# Surrogate-model predictions

Within ML-r2SCAN, W2B on BAs(001) is found to have a specific interface energy γ$_i$ of 2.15 J/m^2.
glassy PbO–SiO$_2$ (60 mol% PbO, 40 mol% SiO$_2$) was studied in ML-r²SCAN+rVV10 (remark: a learned potential made the glass), where its mass density equals 6.39 g/cc.